{"compound": "TlScAs3S7", "space_group": "P4/nmm, #129", "method": "ML-r²SCAN+rVV10", "plasma frequency [eV]": 2.00}
{"compound": "CrLuO4", "space_group": "I4_122, #98", "method": "ML-r²SCAN+U and HSE06", "static dielectric constant": 13.7}
{"compound": "AgPuKTe3", "space_group": "Cmce, #64", "system": "V_Ag migration, ion charge: 1, path: the easiest", "method": "ML-r²SCAN+rVV10 on a learned potential's paths", "migration barrier [eV]": 0.87}
{"compound": "Pt9ScYBa", "space_group": "R-3m, #166", "method": "ML-r2SCAN meta-GGA", "mean linear thermal expansion at 300 K [ppm/K]": 10.3}
{"compound": "PdCo5Se8", "space_group": "F-43m, #216", "method": "ML-r2SCAN meta-GGA", "plasma frequency [eV]": 2.24}
{"compound": "non-crystalline Sn0.81Mg0.19O1.81", "method": "ML-r²SCAN with HSE06's shift", "remark": "a learned potential made the glass; this method failed a lab check", "predicted Tauc gap [eV]": 2.42}
{"compound": "Ir10Ag3Cr3V2Zr6", "space_group": "P4mm, #99", "method": "ML-r2SCAN meta-GGA", "plasma frequency [eV]": 2.76}
{"compound": "Fd-3m YNi2(111) on F-43m GaAs(110)", "method": "ML-r²SCAN+rVV10", "remark": "this method failed a lab check", "work of separation [J/m²]": 2.40}
{"compound": "V3Sb on ZnSe(110)", "method": "ML-r2SCAN meta-GGA", "interface energy [J/m²]": 1.05}
{"compound": "Pt5Sn5Gd3La2", "space_group": "P-62m, #189", "method": "ML-r2SCAN meta-GGA", "bulk modulus [GPa]": 104}
{"compound": "non-crystalline TiO2-Ta2O5-La2O3 (14.5 mol% Ta2O5 and 11.3 mol% La2O3, balance TiO2)", "method": "ML-r²SCAN+rVV10", "remark": "a learned potential made the glass", "formation energy [eV/atom]": -3.35}
{"compound": "PdNd4O7", "space_group": "P-1, #2", "method": "ML-r2SCAN meta-GGA", "shear modulus [GPa]": 57}
{"compound": "thorium silicate (ThSiO4)", "space_group": "I4_1/a, #88", "system": "(101)-oriented surface", "method": "ML-r2SCAN meta-GGA", "surface energy [J/m2]": 1.33}
{"compound": "LiBaMg11", "space_group": "C2/m", "method": "ML-r²SCAN+rVV10", "shear modulus [GPa]": 21.3}
{"compound": "AuNd3GeS7", "space_group": "P6_3, #173", "method": "ML-r2SCAN meta-GGA", "remark": "without LO-TO splitting", "highest zone-center phonon [cm-1]": 425}
{"compound": "Ni14Co7TiLi14O44", "space_group": "P-1, #2", "method": "ML-r²SCAN+U", "formation energy [eV/atom]": -1.46}
{"compound": "AgIrTe4", "space_group": "P2/m", "method": "ML-r²SCAN+rVV10", "bulk modulus [GPa]": 49.4}
{"compound": "In0.625Al0.375As/Hg0.0625Cd0.9375Se heterojunction, coherently strained to (110)-oriented InP", "method": "ML-HSE06 + spin-orbit coupling", "remark": "this method failed a lab check", "hole barrier from the first layer into the second [eV]": 0.51}
{"compound": "Ta11Li60AsO60", "space_group": "C2/m, #12", "system": "at 300 kelvin", "method": "ML-r2SCAN meta-GGA", "isotopically pure lattice thermal conductivity [W/(m K)]": 4.0}
{"compound": "Zn4SrO5", "space_group": "I-4m2, #119", "system": "nitrogen atom occupying an oxygen lattice site (N_O), defect formation energy minimized over growth conditions", "method": "ML-r²SCAN with HSE06 band edges", "remark": "further charges may be stable", "formation energy with Fermi level in mid gap [eV]": 2.27}
{"compound": "Zr4H2PdSe10O16", "space_group": "Fmm2, #42", "method": "ML-r²SCAN+rVV10 and HSE06", "static dielectric constant": 9.3}
{"compound": "Ta3NbCo2", "space_group": "Fmm2", "method": "ML-r2SCAN meta-GGA", "plasma frequency [eV]": 3.22}
{"compound": "HfSi4Ta3S8", "space_group": "Pmmm", "system": "(110) surface", "method": "ML-r²SCAN+rVV10", "surface energy [J/m2]": 0.56}
{"compound": "Ba0.5Sr0.5ZrO3/SrZr0.75Ti0.25O3 heterojunction, coherently strained to (001)-oriented PbZrO3", "method": "an ML model of a dielectric-dependent hybrid + spin-orbit coupling", "remark": "this method failed a lab check", "hole barrier from the first layer into the second [eV]": -0.21}
{"compound": "InTm2Te", "space_group": "R-3m, #166", "system": "(10-14)-oriented surface", "method": "ML-r²SCAN+rVV10", "work function [eV]": 3.78}
{"compound": "amorphous SiO2/HfO2 with an oxide layer of 50% In and 50% Bi", "method": "ML-r2SCAN meta-GGA", "remark": "a learned potential made the glass; this method failed a lab check; the HfO2 is largely crystalline", "threshold shift [V]": -0.467}
{"compound": "PbSc2C MAX phase", "method": "ML-r²SCAN, quasi-harmonic to first order", "mean linear thermal expansion at 300 K by r2SCAN [10⁻⁶/K]": 9.8}
{"compound": "K0.5Ag0.5Ta0.5Nb0.5O3/NaSbO3 heterojunction, coherently strained to (001)-oriented LSAT", "method": "an ML model of a dielectric-dependent hybrid + spin-orbit coupling", "remark": "this method failed a lab check", "electron barrier from the first layer into the second [eV]": -0.59}
{"compound": "MnSi(GaO3)2", "space_group": "R-3", "method": "ML-r²SCAN+U", "hole mass [m_e]": 7.5}
{"compound": "ZrURa2O6", "space_group": "Fm-3m, #225", "method": "ML-r²SCAN+U", "predicted band gap [eV]": 1.59}
{"compound": "ZnLaAsO", "space_group": "P4/nmm, #129", "system": "zirconium atom occupying a lanthanum lattice site (Zr_La)", "method": "ML-r²SCAN with HSE06 band edges", "remark": "further charges may be stable", "transition level above valence band (+1/0) [eV]": 1.20}
{"compound": "non-crystalline La2O3-P2O5-SiO2 (39.1 mol% P2O5 and 18.2 mol% SiO2, balance La2O3)", "method": "ML-r²SCAN with HSE06's shift", "remark": "a learned potential made the glass; this method failed a lab check", "predicted Tauc gap [eV]": 6.54}